# Values estimated by a neural network

According to ML-r2SCAN+U, ordered Ba₁.₂SrCa₀.₈N₂ (R3, no. 146) has a formation energy of -0.74 eV/atom.

At the ML-r2SCAN meta-GGA level, ErNiGa (Pnma, no. 62) shows a formation energy of -0.69 eV/atom.

At the ML-r2SCAN meta-GGA level, GdY(PO₄)₂ (P3̄m1, no. 164) shows a formation energy of -3.16 eV/atom.

At the ML-r2SCAN meta-GGA level, La₄N₂Te₂S (C2/m, no. 12) shows a formation energy of -1.99 eV/atom.

At the ML-r2SCAN meta-GGA level, Pd₂CuAu₆ (C2/m, no. 12) shows a formation energy of -0.07 eV/atom.

At the ML-r2SCAN meta-GGA level, Ca₂NbRuO₇ (P2₁, no. 4) shows a formation energy of -2.59 eV/atom.

According to ML-r2SCAN+rVV10, Sm₂Te₃ (P4₂/n, no. 86) has a formation energy of -1.69 eV/atom.

According to ML-r2SCAN meta-GGA, BaCr₆O₈ (R3̄, no. 148) has a formation energy of -2.17 eV/atom.